{"compound": "melt-quenched amorphous La0.73Ga0.27O1.5", "method": "ML-r2SCAN+rVV10", "remark": "a learned potential made the glass", "Young's modulus [GPa]": 81}
{"compound": "Ir6NiCo2", "space_group": "Fmmm", "method": "ML-r2SCAN", "shear modulus [GPa]": 167}
{"compound": "PbHfO3/La0.5Bi0.5InO3 on K0.5Na0.5NbO3(001)", "method": "an ML model of a dielectric-dependent hybrid with spin–orbit coupling", "remark": "this method failed a lab check", "conduction band lineup (second layer measured from the first layer) [eV]": 1.01}
{"compound": "a-Al2O3 with a Cu3Ta overlayer", "method": "ML-r2SCAN", "remark": "a learned potential made the glass", "unrelaxed work of separation [J m⁻²]": 1.23}